Estimated by a model fitted to DFT

cubic CoGa(111)/orthorhombic NiSi(001) junction | ML-predicted r²SCAN+rVV10 | ideal work of separation: 4 J m-2
tetragonal SrTiN2(001)/cubic ZnSe(110) junction | ML-predicted r²SCAN+rVV10 | ideal work of separation: 0.6 J m-2
rhombohedral NiS(11-20)/hexagonal TiB2(0001) junction | ML-predicted r²SCAN+rVV10 | ideal work of separation: 4.5 J m-2
cubic RuAl(110)/cubic Li(100) junction | ML-predicted r²SCAN+rVV10 | ideal work of separation: 2.2 J m-2
Pnnm CaCl2(110) on P-4m2 InGaAs2(100) [zincblende (110)] | ML-predicted r²SCAN+rVV10 | ideal work of separation: 0.3 J m-2
Pb(111)/B-terminated ReB2(0001) interface | ML-predicted r²SCAN+rVV10 (remark: this method has passed no lab check, and failed one on pairs that react) | ideal work of separation: 1 J m-2
Zr(0001)/Si-terminated Mo5Si3(110) interface | ML-predicted r²SCAN+rVV10 (remark: this method has passed no lab check, and failed one on pairs that react) | ideal work of separation: 3.7 J m-2
tetragonal CuAl2(211)/cubic Pb(100) junction | ML-predicted r²SCAN+rVV10 | ideal work of separation: 1.3 J m-2
orthorhombic BiTi8O7(010)/tetragonal MnAl(001) junction | ML-predicted r²SCAN+rVV10 | ideal work of separation: 2.4 J m-2
P4/mbm Mo3B2(110) on P-6m2 WC(10-10) | ML-predicted r²SCAN+rVV10 | ideal work of separation: 5.5 J m-2
orthorhombic SrNbO3(010)/TiSi2(010) (Cmcm) junction | ML-predicted r²SCAN+rVV10 | ideal work of separation: 2.6 J m-2
Pnma SrNbO3(100) on Pbam Ru5Si3(110) | ML-predicted r²SCAN+rVV10 | ideal work of separation: 3.1 J m-2
cubic ZnGa2O4(100)/orthorhombic In4Se3(010) junction | ML-predicted r²SCAN+rVV10 | ideal work of separation: 0.9 J m-2
cubic CaF2(111)/tetragonal SnO(001) junction | ML-predicted r²SCAN+rVV10 | ideal work of separation: 0.2 J m-2
Fm-3m VN(100) on Fd-3m YNi2(100) | ML-predicted r²SCAN+rVV10 | ideal work of separation: 2.4 J m-2
R-3m Bi3Se4(0001) on R-3 ZnSnF6(01-12) | ML-predicted r²SCAN+rVV10 (remark: this method failed a lab check: work of separation) | ideal work of separation: 0.3 J m-2
I-42d CaGeN2(101) on P-3m1 MgO2H2(0001) | ML-predicted r²SCAN+rVV10 | ideal work of separation: 1.3 J m-2
hexagonal YGa2(0001)/tetragonal PbF4(001) junction | ML-predicted r²SCAN+rVV10 (remark: this method failed a lab check: work of separation) | ideal work of separation: 9.3 J m-2
cubic V3Sn(100)/cubic Na(111) junction | ML-predicted r²SCAN+rVV10 | ideal work of separation: 1.2 J m-2
tetragonal TaRu(111)/orthorhombic NbB(001) junction | ML-predicted r²SCAN+rVV10 | ideal work of separation: 4.5 J m-2
Fd-3m Bi2Ru2O7(111) on P63mc ZnO(0001)A | ML-predicted r²SCAN+rVV10 (remark: this method failed a lab check: work of separation) | ideal work of separation: 1.8 J m-2
P63/mmc ZrNi3(10-10) on P63/mmc TiSe(10-10) | ML-predicted r²SCAN+rVV10 | ideal work of separation: 2.4 J m-2
tetragonal Cr5B3(112)/trigonal HfSe2(0001) junction | ML-predicted r²SCAN+rVV10 (remark: this method failed a lab check: work of separation) | ideal work of separation: 1.8 J m-2
Y(0001) on WO2(100) (tugarinovite structure) | ML-predicted r²SCAN+rVV10 (remark: this method has passed no lab check, and failed one on pairs that react) | ideal work of separation: 2.8 J m-2